# ML estimates for known or invented materials (not simulated directly)

Formula	Symmetry	Functional	C11 [GPa]
Sc7ZrW12O48	#1	ML-r²SCAN	65
Hf6Sn6O	#227	ML-r²SCAN	188
C9Tl3Co2FO6	C2/c	ML-r²SCAN+rVV10	39
MgZrNi2	#123	ML-r²SCAN	160
HfFe6Al	#123	ML-r²SCAN	203
ScAl2AsSe2	#119	ML-r²SCAN	117
Bi2CoNiO8	Cmmm	ML-r²SCAN+U	349
GdGaGe	#194	ML-r²SCAN	150
Sc4GeLaTe2	P2/m	ML-r²SCAN+rVV10	117
Ho6Cu10Ni3Sn26	#187	ML-r²SCAN	132
AgRh5	Cmmm	ML-r²SCAN	349
Ca2RhP	#38	ML-r²SCAN	92
SrAlBO4	#21	ML-r²SCAN	196
NaScCl4	#19	ML-r²SCAN+U+rVV10	37
Ag(SbF6)2	P-1	ML-r²SCAN+rVV10	39
Y2Ag2TeSe3	Cm	ML-r²SCAN+rVV10	91
ZrCoH	Cmcm	ML-r²SCAN	223
Ta3V4W	#66	ML-r²SCAN	290
MnCu2Ge3Rh	#148	ML-r²SCAN	184
SrCa2Ga2N4	#8	ML-r²SCAN	182
Y2Zn6Co11Ni4	#25	ML-r²SCAN	237
Li2Sc2Hf2N5	#164	ML-r²SCAN	423
TaTi3Nb13Ga8Mo	#164	ML-r²SCAN	278
Sc4PH2	#63	ML-r²SCAN	163